Learned estimates of DFT results for known or invented materials (not calculations).

Task: estimate the ML-r2SCAN result for tetragonal Mo2NbSi(112) (No. 131).
Answer: γ_surf 2.64 J/m^2